Within ML-DFT-r2SCAN, BaSr2Al7Zn6Co3 (space group Cmmm) is found to have a lowest plasmon frequency of 12.7 eV.
SiReO4 (space group I4_1md) was studied in ML-r2SCAN+U and HSE06, where its highest infrared intensity among the vibrational modes equals 2298 km/mol.
Au(110) on In2S3(001) was studied in ML-r2SCAN+rVV10 with HSE06 band edges (remark: this method failed a lab check), where its Schottky barrier to the valence band equals 1.78 eV.
Within ML-DFT-r2SCAN, intermetallic HfAl3Cu9Au9 (space group P3m1) is found to have a ρ_0λ along the best axis of 13.6 ×10⁻¹⁶ Ω m².